Estimated by a model fitted to DFT

compound & theory & remark & work of separation [J/m²] \\
\hline
CdSiAs2 (101) (I-42d) with a BaSnO3 (110) (Pm-3m) overlayer & surrogate r2SCAN+rVV10 & - & 0.73 \\
CuAl2 (211) (I4/mcm) with an Au (111) (Fm-3m) overlayer & surrogate r2SCAN+rVV10 & - & 2.56 \\
NaI (100) (Fm-3m) with a LaRh (010) (Cmcm) overlayer & surrogate r2SCAN+rVV10 & this method failed a lab check: work of separation & 0.38 \\
LaCuO3 (10-14) (R-3c) with a Bi4Se3 (0001) (R-3m) overlayer & surrogate r2SCAN+rVV10 & - & 0.92 \\
Ca2Si (100) (Pnma) with a KErTe2 (10-14) (R-3m) overlayer & surrogate r2SCAN+rVV10 & - & 0.87 \\
Cu (111)/Y2SiO5 (001) (X2 oxyorthosilicate type) interface & surrogate r2SCAN+rVV10 & this method failed a lab check: a work of adhesion's change between two substrates & 0.9 \\
Bi (0001)/ZnO (11−20) (wurtzite type) interface & surrogate r2SCAN+rVV10 & this method failed a lab check: a work of adhesion's change between two substrates & 0.53 \\
CdSe (0001)B (P63mc) with a SrMg2As2 (0001) (P-3m1) overlayer & surrogate r2SCAN+rVV10 & - & 0.89 \\